Estimates only: a machine-learned model predicted what each named method would give, and no value below is a calculation or measurement. Some random noise has been added.

The neutral complex binding energy obtained with ML-HSE06 for Ru on the Si sublattice directly beside one Pd atom in an interstitial position in SiGe (F-43m) is 1.12 eV.
The ML-r2SCAN prediction for the dopant segregation energy (positive if the dopant prefers the semiconductor interior to every interface site) of an interstitial H atom at an interface site in the Yb (fcc)/Si(001) stack (remark: an idealized interface) is about -1.6 eV.
The entry for an interstitial vanadium atom attached to a vacancy whose nearest neighbours include one S in silicon (remark: all defects neutral) records the ML-HSE06 incremental interstitial binding energy as 2.8 eV.
ML-HSE06 predicts the neutral complex binding energy for substitutional Cl directly beside a single Sb atom replacing Si in silicon to be 1.34 eV.
Next is the RuAl(110)/baddeleyite-type ZrO2(111) interface after the addition of S at an areal density of 2.0 nm^-2 (remark: this method failed a lab check: a work of adhesion's change between two substrates), where ML-r2SCAN+rVV10 puts the relaxed adhesion energy (work per area to split the interface, minimized over which surface keeps the impurity) at 0.9 J/m².
Our ML-r2SCAN estimate of the film-substrate work of separation (including relaxation, with the impurity remaining on the surface where it is more stable) for an interface holding Al at an areal density of 5.2 nm^-2 between Ir(111) and Ni2B(101) (CuAl2 structure) (remark: not checked against measurements) is 3.27 J/m2.
The segregation energy per atom (most stable interface position minus a position inside the semiconductor) that ML-r2SCAN assigns to a single Pt interstitial sitting between the Rh2Sb (relaxed from COD 7222905) film and the Si(001) surface (remark: an idealized interface) is -2.1 eV.
ML-r2SCAN predicts the best-site segregation energy for an interface between amorphous ZrO1.71N0.19 and SiGe3(001) containing the N-on-Si substitution (remark: an idealized interface; a learned potential made the glass) to be -2.4 eV.
ML-r2SCAN predicts the segregation energy (final minus initial energy as the dopant leaves the semiconductor interior for the best interface site) for the Au interstitial at the Si(001) face beneath a layer of RhGe (MnP type) (remark: an idealized interface) to be about -1.88 eV.
Within ML-r2SCAN, the segregation energy for S occupying one Ge site at the plane of contact between ZrVSi (relaxed from COD 9008332) and Ge(110) (remark: an idealized interface) comes to -4.17 eV.
If ML-HSE06 is used for the H_O substitutional defect and a single Cu interstitial in adjacent positions in the TiO2 (I41/amd) lattice, the resulting pair binding strength (energy by which the neutral pair lies below its separate neutral constituents) is about 2.4 eV.
For a pair of adjacent defects in zinc-blende ZnS comprising Cu on the Zn sublattice and vanadium at an interstitial site, the defect-pair binding energy (all species neutral, positive for attraction) at the ML-HSE06 level of theory is 3.7 eV.
Entry for the first-neighbour pair formed by substitutional P on the Ge site and the N-on-Si substitution in SiGe: ML-HSE06 pair binding energy (neutral charge states, negative if unbound) = about 1.5 eV.
Method: ML-HSE06; property: defect-pair binding energy; structure: the nearest-neighbour pair of an extra B atom between lattice sites and a single Al interstitial in germanium (remark: all defects neutral); value: 2.39 eV.
Within ML-HSE06, the pairing energy (isolated neutral defects minus neutral pair, positive if bound) for a single C interstitial and the Co_i defect in adjacent positions in the SiGe, ordered as zinc blende (the real alloy is random) lattice comes to 1.21 eV.
ML-HSE06 | one Mo atom adsorbed on the sheet as a nearest neighbour of one Te atom in place of a host Se atom in monolayer WSe2 | complex binding energy (sum of the two neutral formation energies minus that of the neutral pair) | -0.7 eV
